Estimates, from a fitted model

ML-estimated Young modulus [gigapascals]
FeNi0.9V0.1Si is 221
GdB2N2 is 240
NbEuN is 158
HfNbVHgC5S is 193
NiAgP is 105
AgH6C4As3 is 17.0
Ti0.83Hf0.17C is 444
Pt4O is 151
MgSb2 is 40.3
BaW0.95Mo0.05O4 is 69
Na2Ge2O5 is 77
Hf0.6Zr0.4B2 (P6/mmm) is 537
Mg(AsF6)2 is 27.7
Er2P3Si2 is 141
Co20.4Sn2.6B6 is 228
HfTiNbN is 241